Task: estimate the ML-r2SCAN+U result for PAs2O7 (space group P21, monoclinic).
Answer: estimated gap slope with log volume -1.72 eV